{"formula": "SrNb2O6", "sg": "C2221", "case": "O migration by the vacancy mechanism, charge: -2, path: the easiest", "xc": "ML-HSE06 on a learned potential's paths", "diffusion energy barrier [eV]": 0.9}
{"formula": "pyrochlore Tm2Ru2O7", "case": "neutral O-site vacancy, O-rich", "xc": "ML-r2SCAN", "formation enthalpy [eV]": 4.0}
{"formula": "a-B0.8Al0.2O1.5–3C-SiC interface", "xc": "ML-r2SCAN with hybrid band edges", "remark": "a learned potential made the glass; this method failed a lab check", "conduction band offset (barrier for electrons) [eV]": 3.9}
{"formula": "Rb14Fe4O13", "sg": "P21/c", "xc": "ML-r2SCAN+U", "estimated Eg [eV]": 2.3}
{"formula": "Rh(111)/PbI2 monolayer junction", "xc": "ML-r2SCAN+rVV10 with HSE06 band edges", "remark": "this method failed a lab check", "n-type barrier height [eV]": 0.2}
{"formula": "AgC2N2H2Se2Cl (2L)", "xc": "ML-r2SCAN+rVV10", "remark": "this method failed a lab check", "work of separation W_sep [J m⁻²]": 0.31}
{"formula": "Sc5O3(PO4)3", "sg": "C2", "xc": "ML-r2SCAN", "remark": "without LO-TO splitting", "highest phonon wavenumber at q = 0 (without LO–TO splitting) [cm⁻¹]": 1129}
{"formula": "HoHf2In2Cu2NiSn", "sg": "P4mm", "case": "neutral Sn-site vacancy, Sn-rich", "xc": "ML-r2SCAN", "formation enthalpy [eV]": 2.8}
{"formula": "Ta2Al3", "sg": "P6322", "xc": "ML-r2SCAN, from the Fermi surface", "mean plasma frequency [eV]": 3.5}
{"formula": "HfTe2/WSe2 monolayer junction", "xc": "ML-r2SCAN+rVV10", "unrelaxed work of separation W_sep [J m⁻²]": 0.3}
{"formula": "AuIr8 (103) surface", "sg": "I4/mmm", "xc": "ML-r2SCAN", "DFT-r2SCAN adsorption energy of atomic nitrogen [eV]": -0.7}
{"formula": "CuGeO3", "sg": "Pmma", "case": "neutral O-site vacancy, O-rich", "xc": "ML-r2SCAN+rVV10", "formation enthalpy [eV]": 3.2}
{"formula": "Ba3HfV2O9", "sg": "C2", "case": "(001) surface", "xc": "ML-r2SCAN+U", "γ_surf [J m⁻²]": 1.1}
{"formula": "SiN2S3O14", "sg": "P321", "xc": "ML-HSE06", "high-frequency relative permittivity": 2.5}
{"formula": "C13H10N2O", "sg": "P21", "xc": "ML-HSE06", "high-frequency relative permittivity": 3.1}
{"formula": "InSb/AlP heterostructure grown on GaAs(001)", "xc": "ML-HSE06 + SOC", "remark": "this method failed a lab check", "valence band offset ΔEv (positive if lower in the second layer) [eV]": 2.2}
{"formula": "Au2FeSi", "sg": "Fm-3m", "xc": "ML-r2SCAN, quasi-harmonic to first order", "average linear CTE at 300 K (r2SCAN) [ppm/°C]": 20}
{"formula": "TaNi on amorphous HfO2", "xc": "ML-r2SCAN", "remark": "a learned potential made the glass", "unrelaxed work of separation [J m⁻²]": 3.0}
{"formula": "TiVO4(NO3)", "sg": "Imm2", "xc": "ML-r2SCAN+rVV10", "formation energy per atom [eV/atom]": -1.9}
{"formula": "Ra2ZrS4", "sg": "I4/mmm", "xc": "ML-r2SCAN", "high-frequency relative permittivity": 6.4}
{"formula": "SrSnO3/SrSn0.25Hf0.75O3 heterostructure grown on SrTiO3(001)", "xc": "an ML model of a dielectric-dependent hybrid + SOC", "remark": "this method failed a lab check", "valence band offset ΔEv (positive if lower in the second layer) [eV]": -0.2}
{"formula": "YBa2Au4Ga", "sg": "R-3m", "xc": "ML-r2SCAN", "bulk modulus B [GPa]": 53}
{"formula": "Sr2Ti3SnO9", "sg": "P1", "xc": "ML-r2SCAN", "estimated Eg [eV]": 1.7}
{"formula": "SrCa3Ga2Ir2", "sg": "P21/m", "xc": "ML-r2SCAN", "plasma frequency [eV]": 2.6}